These calculated values have been blurred a little, so none is exact.

With the approximate r²SCAN+rVV10 with HSE06 band edges functional, the valence-band offset (SnS2 minus PbO) for PbO on SnS2 (remark: unreliable, as it has next to no gap; this method failed a lab check: barrier for holes) works out to -1.4 eV.
Next is substitutional aluminum on the hafnium site next to substitutional lanthanum on the zirconium site in ordered Hf0.5Zr0.5O2 (Pc, ordered alloy phase) (remark: Al_Hf–La_Zr(0) can rearrange into a lower defect; the host may rearrange around Al_Hf–La_Zr(0); Al_Hf–La_Zr can rearrange into a lower defect), where approximate hybrid DFT (HSE06) puts the binding energy of the complex (positive means attraction) for neutral pair from neutral constituents at about 1.38 eV.
The approximate hybrid DFT (HSE06) number for the (+/0) defect level above the top of the valence band of a beryllium vacancy defect in bromellite (BeO) is 1.11 eV.
In approximate PBE0, the (-/3-) defect level above the top of the valence band associated with interstitial hydrogen next to an oxygen interstitial in ordered Hf0.5Zr0.5O2 (Pc, ordered alloy phase) is 4.46 eV.
Approximate r²SCAN+rVV10 with HSE06 band edges | the tetragonal barium titanate (100)/tetragonal InGaSb2(001) [zincblende (100)] heterointerface | conduction-band offset (BaTiO3 minus InGaSb2) | about 0.77 eV
For a system consisting of Mo0.25W0.75Se2 on HfSe2 (remark: this method failed a lab check: barrier for holes), the approximate r²SCAN+rVV10 with HSE06 band edges valence-band offset (HfSe2 minus Mo0.25W0.75Se2) is -0.70 eV.
The electron barrier height shift obtained with approximate r²SCAN (VASP, relaxed) for As substituting for Si in plane 4 (site 1, 4 Si neighbors) at the a-Ti0.50Si0.50/Si interface, wide sample 8 is -0.18 eV.
The approximate DFT (r2SCAN) result for the (0/2-) defect level above the top of the valence band of substitutional boron on the silicon site next to substitutional fluorine on the oxygen site in low quartz (SiO2) (remark: B_Si–F_O(-2) has rearranged away from the named sites) is 5.9 eV.
Q: What is the approximate DFT (r2SCAN) migration barrier in the (0 0 1) plane for Ar_{i} diffusion in wurtzite ZnO (q = 0)? A: 1.02 eV.
What does approximate r²SCAN+rVV10 with HSE06 band edges give for the valence-band offset (Cu2GeS3 minus CuCl) of the monoclinic copper germanium sulfide (010)/cubic copper(I) chloride (110) heterointerface? 0.78 eV.
Approximate r²SCAN+rVV10 puts the W_sep for a stack of two AcTe2Se monolayers (remark: this method failed a lab check: work of separation) at about 0.49 J/m².
The approximate hybrid DFT (HSE06) prediction for the highest saddle-point energy for solute jumps of diffusion of the N_{O}-Vac_{O} complex in α-quartz GeO2 (q = -1) (remark: At the highest saddle the closed shell isn't the lowest electronic state) is about 3.29 eV.
In the case of Te incorporated on the P sublattice at the In0.5Al0.5P-on-In0.5Ga0.5P(001) interface (sheet concentration of 1.55×10¹⁴ atoms/cm²), the E_seg (relative to bulk In0.5Al0.5P) from approximate hybrid DFT (HSE06) is about 0.01 eV.
The value we adopt for the approximate hybrid DFT (HSE06) binding energy of the complex (positive means attraction) for neutral pair from neutral constituents of Mg on Si's site next to Ti on Si's site in 4H-SiC (P63mc) is 0.0 eV.
